Learned estimates of DFT results for known or invented materials.

crystal; space group; theory; result
GeS; Pnma; ML-HSE06, on the structure from optB88-vdW; electronic contribution to the relative permittivity at the HSE06 level 10.3
eringaite (calcium scandium silicate); -; ML-DFT-r2SCAN; high-frequency dielectric constant ε∞ 3.29
AsO(PO4); C2/c; ML-DFT-HSE06; high-frequency dielectric constant ε∞ 3.05
aluminum orthoarsenate; Cmmm, no. 65; ML-HSE06, on the structure from r2SCAN+U; high-frequency dielectric constant ε∞ 3.59
B2MoO6; I-42m, no. 121; ML-DFT-r2SCAN; high-frequency dielectric constant ε∞ 3.30
Cs2NaUF6; Fm-3m, no. 225; ML-DFT-HSE06; high-frequency dielectric constant ε∞ 2.31
K2HgSnTeSeS2; P1, no. 1; ML-r2SCANh; high-frequency dielectric constant ε∞ 5.08
BiHfZrO6; P2_1/m, no. 11; ML-DFT-r2SCAN; electronic dielectric permittivity εel (r2SCAN meta-GGA) 5.84
TlTaO3; Pm-3m; ML-DFT-r2SCAN; electronic dielectric permittivity εel (r2SCAN meta-GGA) 7.18
CaPtH6; P6_3mc, no. 186; ML-DFT-r2SCAN; high-frequency dielectric constant ε∞ 4.16
Ga(OH)2Br·2H2O; C2/c, no. 15; ML-DFT-HSE06; high-frequency dielectric constant ε∞ 2.51
Sn2GeRuS4; P1; ML-DFT-r2SCAN; electronic dielectric permittivity εel (r2SCAN meta-GGA) 12.2
NH4(HCl)3Cl; R3c, no. 161; ML-DFT-r2SCAN; electronic dielectric permittivity εel (r2SCAN meta-GGA) 2.51
Tb3CoGaS7; P63; ML-DFT-r2SCAN; high-frequency dielectric constant ε∞ 7.19
CsSn2HgGeBr9; Pm; ML-DFT-HSE06; high-frequency dielectric constant ε∞ 4.45
RaCaLa4O8; Pmmm; ML-DFT-HSE06; high-frequency dielectric constant ε∞ 3.89